Q: What does ML-DFT (r2SCAN) give for Hf2LaInN in P4/mmm?
A: The dielectric loss factor ε″ at 633 nm wavelength is 19.7.

Task: estimate the ML-r2SCAN shifted to the HSE06 gap result for Ag₂MnSiS₄ in #33.
Answer: refractive index at 589 nm 2.48

Q: What does ML-HSE06 + SOC give for a Hg₀.₁₈₇₅Cd₀.₂₅Mg₀.₅₆₂₅Te/CdTe heterostructure, strained to CdTe (001)?
A: The estimated energy gap of Hg₀.₁₈₇₅Cd₀.₂₅Mg₀.₅₆₂₅Te is 1.74 eV.

Q: What does ML-DFT (r2SCAN) give for LiNd₂RuO₆ in #14 (at T = 300 K)?
A: The isochoric heat capacity Cv is 2.73 MJ/(m³ K).

Q: What does ML-DFT (r2SCAN) give for Fe₅Ga₂₄ in #139?
A: The absolute spin polarisation at the Fermi level is 1.0 %.

Q: What does ML-r2SCAN+U give for B4Sn2ReO12 in R-3?
A: The maximum local magnetic moment is 1.60 μ_B.

Q: What does ML-r2SCAN+rVV10 give for ordered KRbSnPb₂Br₂.₅Cl₅.₅ in #111?
A: The electron effective mass m_e* along the c direction is 0.87 m_0.

Task: estimate the ML-r2SCAN+rVV10 result for Sr₃Sn₂Se₅ in #5.
Answer: cohesive energy per atom 4.22 eV per atom